{"formula": "Pt4In5Cu", "sg": "Cmmm, no. 65", "xc": "ML-DFT (r2SCAN)", "E_form [eV/atom]": -0.47}